Wherever a method is named below, the value is a machine-learned estimate of what it would give, not a calculation or measurement. Some random noise has been added.

The ML-DFT-HSE06 result for the binding energy Eb for neutral defects (> 0 is attractive) of interstitial Ta neighboring interstitial S in ordered Hf0.5Zr0.5O2 (Pc, atomically ordered alloy) is 4.98 eV.
The ML-DFT-HSE06 prediction for the binding energy (positive if they attract) (between neutral defects) of the (Ta_Sc + Na_i) complex in cubic scandium sesquioxide is about -0.2 eV.
Within ML-DFT-HSE06, the pairing energy for neutral pair from neutral constituents (positive if bound) for a defect pair of W incorporated on the Zn sublattice and As incorporated on the Zn sublattice (W(Zn)–As(Zn)) in zinc-blende ZnS (F-43m) comes to 2.1 eV.
Estimated relaxed separation work for Cd(0001)/Al2O3(100) (β-gallia structure) with 6.1 atoms of nitrogen per square nanometre between film and substrate (remark: not checked against measurements) (ML-DFT-r2SCAN): about 0.1 J/m2.
We consider one magnesium atom in place of a host Si atom at the interface of Si(111) with an overlayer of Ru (remark: an idealized interface), for which the ML-DFT-r2SCAN interfacial segregation energy (energy at the preferred interface site, taking the semiconductor interior as zero) is -3.59 eV.
